Se (Fm-3m), isolated Al impurity by ML-r²SCAN => heat of solution with respect to the pure elemental solute -1.74 eV
Ti4ZnB4 (Immm), (411) surface by ML-LDA => E_surf 2.96 J m-2
InSnPdSr (R3m) by ML-r²SCAN => plasma energy 4.61 eV
ZnCa23Si8O40 (P2) by ML-r²SCAN => r2SCAN electronic dielectric constant 3.09
Si2N2O(010)/Ru(0001) interface by ML-r2SCAN+rVV10 (remark: this method failed a lab check) => separation work 2.50 J m-2
CaCdFeAlO5 (P212121), temperature: 300 by ML-r²SCAN => isotopically pure average lattice thermal conductivity at 300 K (r2SCAN, BTE) 3.5 W m⁻¹ K⁻¹
Cs2Al2Cd3Si2Ag2Te12 (I-4), temperature: 300 by ML-r²SCAN => isotopically pure average lattice thermal conductivity at 300 K (r2SCAN, BTE) 0.44 W m⁻¹ K⁻¹
a-ZrO2/Tl3Ni interface by ML-r²SCAN (remark: a learned potential made the glass) => work of adhesion Wad for rigid separation 0.31 J m-2
P-3m1 NiTe2(0001)/Pnma YFeO3(110) contact by ML-r2SCAN+rVV10 with HSE06 band edges (remark: this method failed a lab check) => Schottky barrier Φn 1.36 eV
P-3m1 ZrSe2(0001) with a Pnma NiSi(001) overlayer by ML-r2SCAN+rVV10 (remark: this method failed a lab check) => ideal work of separation (W_sep) 0.78 J m-2
amorphous Ge–Sb–Se–S (36 at.% Ge, 10 at.% Sb, 13 at.% Se and 41 at.% S) by an ML model of a learned potential => density (d) 3.85 g cm⁻³
MgRhNi2 (P4/mmm) by ML-r²SCAN => ΔEf -0.14 eV per atom
In2PbS4 (Cmcm) by ML-HSE06 => predicted VBM–CBM gap 1.30 eV
KTe3O6F (P21) by ML-r2SCAN+rVV10 => static k value 14.9
(2-1-12) Sn2Zn3GeS6 surface (P-31m), from the bulk band edges by ML-r²SCAN => valence band maximum below the vacuum level 4.88 eV
InCd3AsS3 (P3m1) by ML-r²SCAN => ε∞ 6.85
AlAgO2 (P63/mmc), C dopant on an O site by ML-r2SCAN with HSE06 band edges (remark: further charges may be stable) => donor level (1+/0) above Ev 0.90 eV
Cd2K2Te3 (P41212) by ML-r2SCAN+rVV10 => hole effective mass 0.92 m_e
GaAl7N8 (Cm) by ML-r²SCAN => conduction-band effective mass 0.30 m_e
Ca5Au2/6H-SiC(000-1) metal-semiconductor junction by ML-r2SCAN with HSE06 band edges (remark: this method failed a lab check) => Schottky barrier Φn 1.94 eV
AsSbF10 (P-1), one arsenic and one antimony atom with their lattice sites swapped, charge: 0 by ML-r2SCAN+rVV10 => ΔE for site exchange of a nearby atom pair 0.48 eV
GaSb/Al0.0625Ga0.9375P0.125Sb0.875 heterostructure, (110) orientation, at the in-plane lattice constant of InP by ML-HSE06 with spin–orbit coupling (remark: this method failed a lab check) => conduction band offset ΔEc (positive if lower in GaSb) 0.02 eV
Fr2O (R-3m) by ML-r²SCAN => static k value 14.3
SnZrSiO6 (P2/c) by ML-r²SCAN => incompressibility 218 GPa